Machine-learning estimates, not calculations

## P63/mmc Mg(10-10) on P21/c TaON(100)
surrogate r²SCAN+rVV10 results
remark: this method failed a lab check: work of separation
work of separation W_sep: 1.5 J/m^2

## ZrRh₃(110) [Pm3̄m] grown on AlP(110) [F4̄3m]
surrogate r²SCAN+rVV10 results
remark: this method failed a lab check: work of separation
work of separation W_sep: 3.5 J/m^2

## P63/mcm Zr5Al3C(10-10) on P-6m2 TaN(10-11)
surrogate r²SCAN+rVV10 results
work of separation W_sep: 3.5 J/m^2

## P4/mbm Hf3Si2(110) on R-3c Zr3O(10-11)
surrogate r²SCAN+rVV10 results
work of separation W_sep: 3.5 J/m^2

## WC(112̄0) [P6̄m2] grown on YSi₂(103) [I4₁/amd]
surrogate r²SCAN+rVV10 results
work of separation W_sep: 3.2 J/m^2

## Pm-3m TmAu(110) on Fm-3m Co2MnSn(111)
surrogate r²SCAN+rVV10 results
work of separation W_sep: 3.3 J/m^2

## Mo₂B(101) [I4/mcm] grown on Sr₃P₂O₈(011̄2) [R3̄m]
surrogate r²SCAN+rVV10 results
remark: this method failed a lab check: work of separation
work of separation W_sep: 1.4 J/m^2

## P21/c MoO2(010) on P-6m2 MoP(0001)
surrogate r²SCAN+rVV10 results
work of separation W_sep: 3.6 J/m^2

## NiAs(101̄1) [P6₃/mmc] grown on V(110) [Im3̄m]
surrogate r²SCAN+rVV10 results
work of separation W_sep: 4.1 J/m^2

## SrMg₂Sb₂(0001) [P3̄m1] grown on ZnSe(110) [F4̄3m]
surrogate r²SCAN+rVV10 results
work of separation W_sep: 0.6 J/m^2

## Au(110) [Fm3̄m] grown on La₂O₂Te(103) [I4/mmm]
surrogate r²SCAN+rVV10 results
remark: this method failed a lab check: work of separation
work of separation W_sep: 1.1 J/m^2

## Zr₅Si₃(101̄0) [P6₃/mcm] grown on ScAl₃(110) [Pm3̄m]
surrogate r²SCAN+rVV10 results
work of separation W_sep: 3.3 J/m^2

## Mg(0001) [P6₃/mmc] grown on ZrNi₃(101̄0) [P6₃/mmc]
surrogate r²SCAN+rVV10 results
work of separation W_sep: 3 J/m^2

## GeTe(100) [Fm3̄m] grown on KNbO₃(100) [Amm2]
surrogate r²SCAN+rVV10 results
work of separation W_sep: 0.3 J/m^2

## Fm-3m HfO2(111) on Immm CsS(101)
surrogate r²SCAN+rVV10 results
work of separation W_sep: 0.3 J/m^2

## Pm-3m Ba3SnO(110) on Fm-3m Rh2P(110)
surrogate r²SCAN+rVV10 results
work of separation W_sep: 1.6 J/m^2